Estimated by a model fitted to DFT

P63/mmc Ti(0001) on R-3m Sb(0001) / surrogate r2SCAN+rVV10 / work of separation (WoS) 1.9 J m⁻²